Estimates for ideal, clean interfaces

ML-estimated r2SCAN+rVV10 gives aluminum (111) on top of orthorhombic perovskite-structured sodium tantalate (001) (remark: this method failed a lab check: a work of adhesion's change between two substrates) a work of separation W_sep of 0.96 J m⁻². ML-estimated r2SCAN+rVV10 predicts that a film of cubic strontium selenide (100) on trigonal CaMg2Bi2 (10-11) has a work of separation W_sep of 0.64 J m⁻².